Properties predicted by machine learning for materials that may not exist (not calculations).

[ML-DFT (r2SCAN)] Lu9Ga2Sb4Se2S (space group I4/mmm): mass density = 8.8 g/cm3
[ML-DFT (r2SCAN)] Ag6FeAl (space group P4/mmm): mass density = 9 g/cm3